Surrogate-model predictions

[ML-estimated HSE06] bulk 2H-WSe2, Al on W's site next to interstitial H: charge-conserving binding energy for Al_W(-3) + H_i(+1) → Al_W–H_i(-2) = 1.49 eV